All results below come from a machine-learned surrogate that estimates what the named method would give; none is a calculation or measurement. Some random noise has been added.

The value we adopt for the ML-r2SCAN bulk-to-interface transfer energy (dopant energy at the best interface site minus that in the semiconductor) of the Ru interstitial at the interface of Si(111) with an overlayer of Pd5In3 (relaxed from COD 1539292) (remark: an idealized interface) is -2.1 eV.
ML-HSE06 | F at an interstitial site next to F substituting for As in BAs (F-43m) | defect-pair binding energy (all species neutral, positive for attraction) | 4.7 eV
Density functional theory with ML-HSE06 puts the binding energy (cost of moving the two defects far apart, all species neutral) for one P atom in place of a host C atom with P substituting for Si as its nearest neighbour in 4H-SiC at 2.0 eV.
With the ML-r2SCAN functional, the bulk-to-interface transfer energy (dopant energy at the best interface site minus that in the semiconductor) for substitutional Te on the Ge site at the buried interface of PdGe-covered Ge(111) (remark: an idealized interface) works out to -2.6 eV.
Result for S on the Si sublattice placed at the amorphous La0.6Sc0.4O1.5-on-SiGe(001) interface (remark: an idealized interface; a learned potential made the glass), ML-r2SCAN level, interfacial segregation energy (energy at the preferred interface site, taking the semiconductor interior as zero): -1.3 eV.
The ML-r2SCAN data give the segregation energy (minimum dopant energy over interface sites minus its energy within the semiconductor) for an interface between TaSi2 and SiGe(110) containing interstitial Cr (remark: an idealized interface) as -2.44 eV.
ML-r2SCAN+rVV10 puts the impurity-modified work of separation for Ta2O5(111) (B-type pentoxide structure) covered first with N at a dose of 1.0e15 cm^-2 and then with Ir(111) (remark: this method failed a lab check: a work of adhesion's change between two substrates) at 0.9 J/m2.
Here the separation energy per unit area (after relaxation, impurity kept on the side that minimizes the energy) for the Rh(111)-on-olivine-type BeAl2O4(100) interface carrying a sheet density of 5.2e14 Cl atoms per cm² (remark: this method failed a lab check: a work of adhesion's change between two substrates) is given by ML-r2SCAN+rVV10 as 0.7 J/m2.
